Throughout this document, values are a machine-learned model's estimates of what the named functional would produce, not calculations or measurements. Some random noise has been added.

With the surrogate HSE06 functional, the binding energy (drop in energy from two distant neutral defects to one neutral pair) for substitutional Br on the Sb site in the first coordination shell of the S_i defect in GaSb (F-43m) works out to about 1.76 eV.
At the surrogate HSE06 level, the binding energy for substitutional Mg on the Zn site with a vacancy left by a missing In atom as its nearest neighbour in crystalline InGaZnO4, with Ga and Zn ordered in rows (remark: all defects neutral) is about 0.0 eV.
Estimated binding energy (neutral pair relative to its separate neutral parts, positive if bound) for Sb substituting for Ca with a single F vacancy as its nearest neighbour in CaF2 (surrogate HSE06): -0.35 eV.
Here the pairing energy (isolated neutral defects minus neutral pair, positive if bound) for a single Pd interstitial as a nearest neighbour of interstitial F in ZrSiO4 (I41/amd) is given by surrogate HSE06 as 4.2 eV.
For reference, the surrogate HSE06 pair binding energy (energy of the isolated neutral defects minus that of the neutral pair) for the first-neighbour pair formed by a single Ru interstitial and a substitutional Ca atom in diamond is 8.65 eV.
For the pairing energy (isolated neutral defects minus neutral pair, positive if bound) of a complex of one Zr atom in an interstitial position and Cr at a site normally held by C at nearest-neighbour separation in diamond, surrogate HSE06 yields 7.9 eV.
The neutral binding energy (referenced to the two isolated neutral defects, positive if pairing is favoured) that surrogate HSE06 assigns to the nearest-neighbour configuration of the Hf vacancy and substitutional Bi on the Hf site in hafnon, HfSiO4 is 4.34 eV.
Estimated separation energy per unit area (after relaxation, impurity kept on the side that minimizes the energy) for Zn(0001) on rock salt-type LiCl(001) with 8.9 atoms/nm² of H between them (remark: not checked against measurements) (surrogate r2SCAN): 0.0 J/m².
Checked the surrogate r2SCAN segregation energy (negative when the best interface site is more stable than a site inside the semiconductor) for the Sb_Si substitutional defect in the interfacial region of Cd/Si(001) (remark: an idealized interface) and got -1.86 eV.
Note on a single C interstitial immediately neighbouring the F interstitial in SiGe: binding energy (neutral pair relative to its separate neutral parts, positive if bound) with surrogate HSE06 is 0.67 eV.
The surrogate r2SCAN prediction for the relaxed film-substrate work of separation of Cu(001) on N-ended tungsten carbide-type TaN(0001) with 1.9e14 atoms/cm² of H where the two meet (remark: not checked against measurements) is 2.1 J/m².
Modelling an interstitial Cr atom sitting between the Pd film and the SiGe(110) surface (remark: an idealized interface) with surrogate r2SCAN, one finds that the interface segregation energy (referenced to the dopant inside the semiconductor, negative if the best interface site attracts it) is -2.44 eV.
The surrogate HSE06 value of the interstitial trapping energy (energy before capture minus energy after, neutral charge states throughout) for the complex formed when a single C interstitial joins the P2V cluster in Ge is 2.7 eV.
The value we adopt for the surrogate r2SCAN interface segregation energy (referenced to the dopant inside the semiconductor, negative if the best interface site attracts it) of interstitial B at the SiGe(001) face beneath a layer of CaGe (remark: an idealized interface) is -3.35 eV.
The table lists the surrogate HSE06 neutral-pair binding energy (positive when the pair is more stable than its separate neutral parts) for interstitial Sc immediately neighbouring In occupying one Ti site in TiO2 (I41/amd) as 3.7 eV.
What does surrogate r2SCAN give for the work of separation (relaxed, with the impurity staying on whichever surface gives the lower energy) of the Mo(110)-on-BaO-ended cubic perovskite-type BaTiO3(001) interface carrying H impurities at 9.5e14 cm⁻² (remark: not checked against measurements)? 0.4 J/m2.
[surrogate r2SCAN] The relaxed work of adhesion for Os(0001) in contact with PbF2(110) (fluorite structure) across an interface containing C at an areal density of 3.1 nm^-2 (remark: not checked against measurements) is 0.3 J/m².
